Properties predicted by machine learning for real and hypothetical materials:

## C₃₀H₃₀Er₂N₂O₁₆ in P1̄, #2
ML-r2SCAN+rVV10 results
remark: 4f levels left out
band gap pressure coefficient: -77 meV/GPa